Machine-learning estimates, not calculations

At the ML-predicted r2SCAN+rVV10 level, hexagonal Al5C3N(0001)/trigonal CaMg2As2(0001) shows a separation work of 0.65 J/m^2.
According to ML-predicted r2SCAN+rVV10, ferroelectric orthorhombic hafnium oxide (100)/antiperovskite K3OI(100) has a separation work of 2.18 J/m^2.
At the ML-predicted r2SCAN+rVV10 level, tetragonal iron palladium (001)/trigonal silicon nitride (10-10) (remark: this method failed a lab check: work of separation) shows a separation work of 3.7 J/m^2.
At the ML-predicted r2SCAN+rVV10 level, P21/m PbTi3O7(001) on F-43m GaN(111)B shows a separation work of 1.67 J/m^2.